This document contains no calculations or measurements, only machine-learned estimates of what each named method would give. Some random noise has been added.

The value we adopt for the ML-predicted HSE06 binding energy of the complex (neutral pair from neutral constituents, energy cost of separating the pair) of a pair made of an oxygen monovacancy and substitutional vanadium on the silicon site in sinoite (disilicon dinitride oxide) is 1.05 eV.
This section concerns Cu(111) deposited over 5.8e14 atoms/cm² of oxygen on N-terminated tungsten carbide-structured TaN(10-12) (remark: this method has passed no lab check, and failed one on pairs that react), whose relaxed work of adhesion in ML-predicted r2SCAN+rVV10 is 0.83 J m-2.
Property: full dissociation energy (cost of separating the cluster into a vacancy and individual dopants, all neutral); system: a vacant site bordered by three C and one Si in substitutional positions in Ge; ML-predicted HSE06 value: about 0.3 eV.
The ML-predicted r2SCAN+rVV10 result for the relaxed separation work (lower of the values for leaving the impurity on the film or on the substrate) of corundum-structured Ga2O3(0001) coated with Ni(111), with 3.1e14 atoms/cm² of nitrogen at the boundary (remark: this method failed a lab check: a work of adhesion's change between two substrates) is about 1.0 J m-2.
The table lists the ML-predicted HSE06 binding energy Eb for neutral defects (positive if bound) for a sulfur dopant on an oxygen site neighboring interstitial oxygen in rutile (TiO2) as 1.0 eV.
Checked the ML-predicted HSE06 binding energy (positive if they attract) (between neutral defects) for a Va_S-Mn_i pair in 2H-molybdenum disulfide and got 1.3 eV.
The ML-predicted HSE06 functional places the binding energy of the complex for neutral pair from neutral constituents (> 0 is attractive) for the P_{Si}-O_{Ge} complex in zinc-blende SiGe (#216, ordered alloy phase) at 1.4 eV.
As for the Ag_i defect held at a vacancy whose nearest neighbours include one B in diamond-cubic Ge (Fd-3m), the sequential binding energy (energy with which the preformed neutral cluster holds one further neutral interstitial) with ML-predicted HSE06 comes out at 3.9 eV.
The ML-predicted HSE06 value of the association energy (neutral defects, isolated defects minus complex) for As on O's site next to Pd on La's site in hexagonal La2O3 (P-3m1) is 1.48 eV.
